At the ML-HSE06 hybrid DFT level, Cs2Sn2 (P-62m) shows a predicted bandgap of 1.20 eV.
According to ML-HSE06 hybrid DFT, GaMo3S6 (P63/mcm) has a predicted bandgap of 0.04 eV.
According to ML-HSE06 hybrid DFT, CaCd7Te16 (R-3) has a predicted bandgap of 1.20 eV.
At the ML-HSE06 hybrid DFT level, Pb8Cd3MoSe12 (P1) shows a predicted bandgap of 0.71 eV.
At the ML-HSE06 hybrid DFT level, CaTi2SnO6 (Pmc21) shows a predicted bandgap of 2.53 eV.
According to ML-HSE06 hybrid DFT, La4Bi2O9 (I4/m) has a predicted bandgap of 3.45 eV.
According to ML-HSE06 hybrid DFT, LiTl2CdScTe4 (R3m) has a predicted bandgap of 1.04 eV.
According to ML-HSE06 hybrid DFT, Sr7Sc2U2Cr2O18 (R3) has a predicted bandgap of 3.32 eV.